The following values are all machine-learning estimates of the named functional's results, rather than calculations or measurements. Some random noise has been added.

The entry for C at an interstitial site at the buried interface of Sn-covered Si(001) (remark: an idealized interface) records the ML-predicted DFT (r2SCAN) interface segregation energy (lowest-energy interface site minus semiconductor bulk site) as -0.3 eV.
ML-predicted DFT (r2SCAN) predicts the interfacial segregation energy for the Fe interstitial at the boundary between Ge(001) and a film of amorphous Al₂Si₂O₇ (remark: an idealized interface; a learned potential made the glass) to be about -1.6 eV.
According to ML-predicted DFT (r2SCAN), the best-site segregation energy for substitutional Be on the Ge site at the interface of TaSi₂ on Ge(110) (remark: an idealized interface) equals -0.36 eV.
The ML-predicted DFT (r2SCAN) prediction for the energy of segregation (dopant at the optimal interface site minus dopant in the semiconductor) of an interface between Bi (arsenic type) and Si(111) containing a single C interstitial (remark: an idealized interface) is -1.3 eV.
We report the ML-predicted DFT (r2SCAN) segregation energy per atom (most stable interface position minus a position inside the semiconductor) for the Ni₃Ge (Cu3Au type)/Si(111) heterointerface hosting an interstitial Pt atom (remark: an idealized interface) as about -1.4 eV.
For Sc at an interstitial site placed at the SrSi-on-Ge(001) interface (remark: an idealized interface), ML-predicted DFT (r2SCAN) gives the bulk-to-interface transfer energy (dopant energy at the best interface site minus that in the semiconductor) as -1.77 eV.
For a single Ga atom replacing Ge at the Ge(001) face beneath a layer of amorphous Lu₀.₈Nb₀.₂O₁.₇ (remark: an idealized interface; a learned potential made the glass), ML-predicted DFT (r2SCAN) gives the segregation energy (negative when the best interface site is more stable than a site inside the semiconductor) as -0.4 eV.
The ML-predicted DFT (r2SCAN) bulk-to-interface segregation energy for a single Bi atom replacing Ge at the Yb (fcc)/Ge(111) interface (remark: an idealized interface) is about -2.2 eV.
The ML-predicted DFT (r2SCAN) data give the interface segregation energy (referenced to the dopant inside the semiconductor, negative if the best interface site attracts it) for a single C atom replacing Si at the interface that Si(001) forms with YNi (relaxed from COD 2106095) (remark: an idealized interface) as -0.9 eV.
Using ML-predicted DFT (r2SCAN), we find that the best-site segregation energy for the vanadium interstitial located at the Si(111)/LaGe (relaxed from COD 7222537) boundary (remark: an idealized interface) is -1.0 eV.
The bulk-to-interface transfer energy (dopant energy at the best interface site minus that in the semiconductor) for Pt at an interstitial site at the junction of Sn and Si(001) (remark: an idealized interface), according to ML-predicted DFT (r2SCAN), is -2.37 eV.
Estimated segregation energy (best interface site versus semiconductor bulk, negative values favour pile-up) for interstitial Mn at the Si(110) face beneath a layer of Mo (remark: an idealized interface) (ML-predicted DFT (r2SCAN)): -2.65 eV.
For Ni at an interstitial site at the amorphous AlN₀.₁₄O₁.₂₉/Si(001) interface (remark: an idealized interface; a learned potential made the glass), the segregation energy (dopant energy at the best interface site minus that inside the semiconductor) at the ML-predicted DFT (r2SCAN) level of theory is -0.45 eV.
As for an extra Ti atom between lattice sites at the interface of Y on Ge(001) (remark: an idealized interface), the bulk-to-interface transfer energy (dopant energy at the best interface site minus that in the semiconductor) with ML-predicted DFT (r2SCAN) comes out at -2.9 eV.
The ML-predicted DFT (r2SCAN) functional places the dopant segregation energy for Pd at an interstitial site at the buried interface of ZrAg-covered Ge(001) (remark: an idealized interface) at about -2.5 eV.
The best-site segregation energy for Hf at an interstitial site at the interface that Si(001) forms with HfSn (relaxed from COD 2310242) (remark: an idealized interface), according to ML-predicted DFT (r2SCAN), is about -2.7 eV.
Turning to an interface between Cr₃Ga and Si(001) containing Pt at an interstitial site (remark: an idealized interface), the ML-predicted DFT (r2SCAN) interface segregation energy (lowest-energy interface site minus semiconductor bulk site) amounts to about -3.1 eV.
The ML-predicted DFT (r2SCAN) value of the segregation energy (energy change on moving the dopant from inside the semiconductor to its most stable interface site) for B on the Ge sublattice at the interface of Ir₂Si (Co2Si type) on Ge(111) (remark: an idealized interface) is -1.1 eV.
